Surrogate-model predictions

compound; case; method; remark; result
zinc-blende CdTe; Ga_Te-Hf_Cd pair; ML-predicted HSE06; -; binding energy of the +1 complex 1.02 eV
α-Al2O3; Be on Al's site next to Ti on Al's site; surrogate HSE06; shallow levels aren't counted; transition level for -1/-2 relative to the VBM 6.82 eV